Learned estimates of DFT results for possibly hypothetical materials:

[ML-HSE06] Cr7(FeO4)6 (P-1): maximum on-site magnetic moment = 3.8 μ_B